Estimated by a model fitted to DFT

ML-estimated r²SCAN+rVV10 predicts that MgBr2(0001) deposited on K3Sb(0001) has a W_sep of 0.22 J/m^2.